Surrogate-model predictions

Task: estimate the ML-r²SCAN+rVV10 result for Pm-3m YMg(110) on top of I4/mcm CuAl2(101).
Answer: ideal work of separation 2.39 J/m^2